# Neural-network predictions for possibly hypothetical materials

Formula	Space group	System	Method	Remark	ε(−1/0) − Ev [eV]
Mg2Ge	Fm-3m, #225	Zn replacing Ge (Zn_Ge)	ML-HSE06 hybrid DFT	further charges may be stable	0.20
ScCa3N3	P2_1/c, #14	native N interstitial (N_i)	ML-r²SCAN with HSE06 band edges	further charges may be stable	1.64
SrCaC2O6	Pmc2_1, #26	Li replacing Ca (Li_Ca)	ML-HSE06 hybrid DFT	further charges may be stable	0.79
Ba3NiSb2O9	P-3m1	O vacancy	ML-HSE06 hybrid DFT	further charges may be stable	2.58
InZnAgSe3	Cm, #8	Br replacing Se (Br_Se)	ML-DD-RSH-CAM	further charges may be stable	1.58
Sc2S3	C2/m, #12	N replacing S (N_S)	ML-r²SCAN with HSE06 band edges	further charges may be stable	0.13
TiSc2CaO6	R3, #146	N replacing O (N_O)	ML-r²SCAN with HSE06 band edges	further charges may be stable	1.99
ZnTiO3	R-3	Nb on Ti's site	ML-HSE06 hybrid DFT	further charges may be stable	4.40
SnSb4Te7	P-3m1, #164	Sb vacancy defect (Vac_Sb)	ML-r²SCAN+rVV10 with HSE06 band edges	further charges may be stable	0.00
GaB2Mo3O12F3	P2_1/c, #14	Pt replacing Mo (Pt_Mo)	ML-r²SCAN with HSE06 band edges	further charges may be stable	2.49
Be2PdSe2S	P-4m2	Be on Pd's site	ML-r²SCAN with HSE06 band edges	further charges may be stable	1.62
MoBaTeO5F2	P2_1/c, #14	Mo on the Te site (Mo_Te)	ML-r²SCAN with HSE06 band edges	further charges may be stable	3.40
PdSnBiSe3	P2_12_12_1, #19	Pd on the Bi site (Pd_Bi)	ML-HSE06 hybrid DFT	further charges may be stable	0.34
BiB2O4F	P32	Se on F's site	ML-r²SCAN with HSE06 band edges	further charges may be stable	2.47
HfS3	P2_1/m, #11	N replacing S (N_S)	ML-r²SCAN+rVV10 with HSE06 band edges	further charges may be stable	1.20
skutterudite CoP3	-	C replacing P (C_P)	ML-HSE06 hybrid DFT	further charges may be stable	0.00
CoZn3Li2Rb6O8	Immm, #71	N replacing O (N_O)	ML-HSE06 hybrid DFT	further charges may be stable	2.16
ordered AlSb0.5As0.5	I-42d, #122	Au replacing Al (Au_Al)	ML-HSE06 hybrid DFT	further charges may be stable	0.59
K3Pb5ThF17	Pm	Th on F's site	ML-r²SCAN with HSE06 band edges	further charges may be stable	3.97
C12H22O4Pb	P-1, #2	K replacing C (K_C)	ML-HSE06 hybrid DFT	further charges may be stable	2.74
InMgAgTe3	Cm, #8	Ag vacancy defect (Vac_Ag)	ML-r²SCAN+rVV10 with HSE06 band edges	further charges may be stable	0.06
ErAgS2	Pnma	Er on Ag's site	ML-HSE06 hybrid DFT	further charges may be stable; 4f levels left out	2.71
rhombohedral ScF3	R-3c, #167	native F interstitial (F_i)	ML-r²SCAN with HSE06 band edges	further charges may be stable	2.85
SnBeAs2	I-42d, #122	Mo replacing As (Mo_As)	ML-HSE06 hybrid DFT	further charges may be stable	0.67
SrZr4As6O24	R-3, #148	Si replacing As (Si_As)	ML-r²SCAN with HSE06 band edges	further charges may be stable	1.56
Ga4BeS7	C2, #5	Ga on the Be site (Ga_Be)	ML-r²SCAN+rVV10 with HSE06 band edges	further charges may be stable	2.88
AlCdNaTe3	Cm, #8	Na vacancy defect (Vac_Na)	ML-r²SCAN+rVV10 with HSE06 band edges	further charges may be stable	0.27
Y4BaSi5O17	P2_1/m, #11	K replacing Ba (K_Ba)	ML-HSE06 hybrid DFT	further charges may be stable	0.73
HfCa2O4	Pbam, #55	Ca on the Hf site (Ca_Hf)	ML-HSE06 hybrid DFT	further charges may be stable	0.68
SnMgAs2	I-42d, #122	Sn on the As site (Sn_As)	ML-HSE06 hybrid DFT	further charges may be stable	0.89
Pt2Ba5O9	P321, #150	K replacing Ba (K_Ba)	ML-r²SCAN with HSE06 band edges	further charges may be stable	0.76